Surrogate-model predictions

Crystal; Theory; Remark; Work of separation (WoS) [J/m^2]
PtGe2(110)/Cu2ZnSiTe4(001); estimated r2SCAN+rVV10; this method failed a lab check: work of separation; 0.83
Li(111)/WSi2(001); estimated r2SCAN+rVV10; -; 2.31
Pm-3n Cr3Si(110) on P42/mnm IrO2(100); estimated r2SCAN+rVV10; -; 6.39
HoTe(100)/rhombohedral CuAlO2(01-12); estimated r2SCAN+rVV10; this method failed a lab check: work of separation; 0.96
IrSi(101)/IrGe4(0001); estimated r2SCAN+rVV10; -; 2.49
Cmcm ZrGe2(001) on Im-3m Mo(110); estimated r2SCAN+rVV10; -; 3.73
ScSi(010)/Cu3Al(001); estimated r2SCAN+rVV10; -; 2.87
Fm-3m Rh(111) on Pnma Pd3B(001); estimated r2SCAN+rVV10; -; 3.75